Q: What does ML-HSE06 give for TlNa3F6 (P21/c)?
A: The estimated band gap is 5.7 eV.

Q: What does ML-r²SCAN give for an AlGaZnO4(101) slab (I-4)?
A: The specific surface energy is 1.5 J/m2.